Surrogate-model predictions

Calculations on substitutional Cd on the Zn site next to substitutional S on the O site in zinc oxide (ZnO) with ML-hybrid DFT (HSE06) yield a binding energy Eb (energy released on pairing) for (Cd_Zn–S_O)¹⁺ formed from Cd_Zn¹⁺ + S_O⁰ of 0.19 eV.
With ML-predicted hybrid DFT (HSE06), we obtain for substitutional Be on the Al site next to substitutional C on the O site in corundum (Al2O3) (remark: shallow levels aren't counted) a (1−/2−) CTL above the VBM of 4.69 eV.
Calculations on substitutional P on the C site next to Fe at an interstitial site in 3C-SiC with ML-hybrid DFT (HSE06) yield a binding energy Eb (energy released on pairing) for Fermi energy at the valence band edge of -0.88 eV.
Calculations on substitutional Y on the Ga site next to a Ga-site vacancy in gallium nitride (GaN) with ML-estimated hybrid DFT (HSE06) (remark: shallow levels aren't counted) yield a (1+/0) CTL above the VBM of 0.62 eV.
Calculations on substitutional Be on the Ga site next to substitutional Na on the Ga site in gallium arsenide (GaAs) with ML-estimated hybrid DFT (HSE06) yield a binding energy Eb (energy released on pairing) for (Be_Ga–Na_Ga)²⁻ formed from Be_Ga¹⁻ + Na_Ga¹⁻ of -0.01 eV.
Calculations on interstitial S (S_i) diffusion in rhombohedral LaAlO3 (2- charge state) with surrogate DFT (r2SCAN) yield a migration barrier of 1.33 eV.
Calculations on substitutional C on the O site next to Cl at an interstitial site in β-Ga2O3 (C2/m) with ML-predicted hybrid DFT (HSE06) yield a binding energy Eb (energy released on pairing) for neutral defects of 1.01 eV.
Calculations on Br migration by the interstitial mechanism in ZnTe (F-43m) (zinc-blende, charge +1) with surrogate DFT (r2SCAN) yield a migration barrier of 0.68 eV.